Estimates, from a fitted model

For each compound: ML-estimated formation energy [eV atom⁻¹]; ML-estimated thermal conductivity λ [W/mK]; ML-estimated volume per atom [Å³/atom]; ML-estimated Debye temperature [kelvin]; ML-estimated bulk modulus B [gigapascals]
LiScF₄ is -3.93 5.3 11.2 493 75
LaGa is -0.66 6.2 28 248 54
CsHg₂I₅ is -0.69 0.283 44 87.4 11.0
Fe0.32Cr1.68O3 is -2.26 9.0 9.8 643 214
Al₆Cu is -0.09 89 16.1 452 88
RbBiCl4 is -1.46 0.451 31 142 15.6
SrH₄SNi₆ is -0.32 17.4 10.0 385 115
Sr₃MoH₄O₈ is -2.23 1.85 12.7 349 54
FeClS is -0.81 4.95 19.4 260 29.7
VRh₂Si (Fm3̄m, No. 225) is -0.64 8.2 13.1 391 232
CeEr is -0.06 9.7 33 144 30.7
CeRu2O6 is -1.94 6.4 12.1 420 178
TaC0.7968N0.1992 is -0.82 45.7 10.9 538 353
BiRhO₃ is -1.12 3.80 12.3 347 164
Rb₂As₃ (Fmmm, No. 69) is -0.47 0.98 35 164 16.4
AlRh₃ is -0.52 28.8 13.7 380 222
TmCu₂I₇ is -0.80 0.60 36 119 14.4
HoTiVS₆ is -1.44 1.62 19.8 293 57
Si₇Co₉ is -0.45 16.0 11.4 547 199
CdAsW (Cmcm, No. 63) is 0.02 4.03 18.5 229 106
Cs₂Se (Fm3̄m, No. 225) is -1.31 0.83 46 110 14.0
NaGeNO is -1.25 9.0 13.2 481 83
Cu₁₅Ge₄ (I4̄3d, No. 220) is -0.03 42.9 12.5 327 129
TaZn₂ is -0.15 20.7 14.8 357 165
Sc5Y11O24 is -3.96 8.6 14.0 533 156
La₃Pd₄ is -0.89 6.7 23 175 77
Na₂SnF₆ is -2.92 3.46 14.2 306 31.3
AuAl is -0.41 51 16.9 252 124
Y2O2Se is -3.57 8.2 17.1 415 114
VNi₅ is -0.12 25.4 11.2 452 200
CsK2Mg2GaH10 is -0.30 1.77 14.7 341 23.3
Pr₆ScS₃Br₃O₁₅ is -2.91 1.83 16.4 314 78